Within ML-HSE06 + spin-orbit coupling, the InP/In0.4375Al0.1875Ga0.375As heterojunction on a (001) InAs substrate (remark: this method failed a lab check) is found to have a hole barrier from the first layer into the second of -0.33 eV.
Within ML-r2SCAN meta-GGA, the (110) surface of Mg3Hf2O7 (space group Cmc21) is found to have a surface energy of 1.49 J/m².
KNbO3/AgTa0.25Sb0.75O3 on SrZrO3(001) was studied in an ML model of a dielectric-dependent hybrid + spin-orbit coupling (remark: this method failed a lab check), where its hole barrier from the first layer into the second equals -0.16 eV.
AcOI (space group P4/nmm) was studied in ML-r2SCAN+rVV10, where its mean electron mass equals 0.56 electron masses.
GdTeAt (space group Pmmn) was studied in ML-r2SCAN+rVV10, where its hole mass equals 0.59 m_e.
Ga4SiSb2Se (space group I-42m) was studied in ML-r2SCAN meta-GGA (remark: without LO-TO splitting), where its top optical phonon equals 371 cm⁻¹.
A (010) slab of KAgI2 (space group Cmc21) was studied in ML-r2SCAN meta-GGA, where its ionization potential equals 5.53 eV.
BaOs2Rh2C4 (space group P-4) was studied in ML-r2SCAN meta-GGA, where its shear modulus equals 71 GPa.